Estimates for ideal, clean interfaces

surrogate r2SCAN+rVV10 gives K(100) (Im-3m)/ZrW2(110) (Fd-3m) an interfacial work of separation of 1.12 J/m2.
surrogate r2SCAN+rVV10 gives CaMg2Sb2(10-11) (P-3m1)/NiF2(101) (P4_2/mnm) an interfacial work of separation of 0.76 J/m2.
surrogate r2SCAN+rVV10 gives TmMg(100) (Pm-3m)/B6O(01-12) (R-3m) (remark: this method failed a lab check: work of separation) an interfacial work of separation of 3.93 J/m2.
surrogate r2SCAN+rVV10 gives CdF2(110) (Fm-3m)/RuAs2(010) (Pnnm) an interfacial work of separation of 0.79 J/m2.
surrogate r2SCAN+rVV10 gives the K(110)/corundum-type Ga2O3(0001) interface (remark: this method failed a lab check: a work of adhesion's change between two substrates) an interfacial work of separation of 1.38 J/m2.
surrogate r2SCAN+rVV10 gives P-3m1 BaMg2Sb2(0001) on Pnma SrCaSi(001) an interfacial work of separation of 1.32 J/m2.
surrogate r2SCAN+rVV10 gives Yb(110) (Fm-3m)/TiN(100) (Fm-3m) an interfacial work of separation of 1.26 J/m2.
surrogate r2SCAN+rVV10 gives Mo2N(001) (I4_1/amd)/Cu3TaTe4(100) (P-43m) (remark: this method failed a lab check: work of separation) an interfacial work of separation of 1.42 J/m2.
surrogate r2SCAN+rVV10 predicts that Ti2Se(100) (Pnnm)/Ac(110) (Fm-3m) has an interfacial work of separation of 1.92 J/m2.
surrogate r2SCAN+rVV10 gives Co2Si(101) (Pnma)/Y2Si2O7(010) (C2/m) (remark: this method failed a lab check: work of separation) an interfacial work of separation of 1.78 J/m2.
surrogate r2SCAN+rVV10 predicts that BaAg2(011) (Imma)/ZnTiO3(10-14) (R-3) (remark: this method failed a lab check: work of separation) has an interfacial work of separation of 0.95 J/m2.
surrogate r2SCAN+rVV10 gives CaZn2P2(0001) (P-3m1)/PbClF(001) (P4/nmm) an interfacial work of separation of 0.31 J/m2.
surrogate r2SCAN+rVV10 gives LaInO3(100) (Pnma)/CaSnO3(100) (Pnma) an interfacial work of separation of 3.1 J/m2.
surrogate r2SCAN+rVV10 predicts that Ni2In3(0001) (P-3m1)/AgCl(100) (Fm-3m) (remark: this method failed a lab check: work of separation) has an interfacial work of separation of 1.22 J/m2.
surrogate r2SCAN+rVV10 gives Zr2Ni(211) (I4/mcm)/HfRu(110) (Pm-3m) an interfacial work of separation of 4.15 J/m2.
surrogate r2SCAN+rVV10 gives Pb(111) on Mo2C(111) (ζ-Fe2N structure) (remark: this method has passed no lab check, and failed one on pairs that react) an interfacial work of separation of 2.1 J/m2.
surrogate r2SCAN+rVV10 gives ZrRu(110) (Pm-3m)/NdZn(111) (Pm-3m) an interfacial work of separation of 2.89 J/m2.
surrogate r2SCAN+rVV10 gives Pm-3m HfRu(100) on Ia-3 Sc2O3(100) (remark: this method failed a lab check: work of separation) an interfacial work of separation of 1.88 J/m2.
surrogate r2SCAN+rVV10 predicts that LaP(100) (Fm-3m)/InP(100) (F-43m) has an interfacial work of separation of 1.34 J/m2.
surrogate r2SCAN+rVV10 gives the Mo(110)/CoSi2(110) interface (remark: this method has passed no lab check, and failed one on pairs that react) an interfacial work of separation of 4.4 J/m2.
surrogate r2SCAN+rVV10 gives Cu2CdGeS4(010) (Pmn2_1)/WS2(0001) (P6_3/mmc) an interfacial work of separation of 0.24 J/m2.
surrogate r2SCAN+rVV10 predicts that LaZn5(10-10) (P6/mmm)/Sr2Sn(001) (Pnma) (remark: this method failed a lab check: work of separation) has an interfacial work of separation of 1.52 J/m2.
surrogate r2SCAN+rVV10 gives TiGe2(111) (Fddd)/Ta2O5(111) (C2/c) (remark: this method failed a lab check: work of separation) an interfacial work of separation of 0.7 J/m2.
surrogate r2SCAN+rVV10 gives LaRh(010) (Cmcm)/Sr2SnS4(010) (Ama2) (remark: this method failed a lab check: work of separation) an interfacial work of separation of 1.09 J/m2.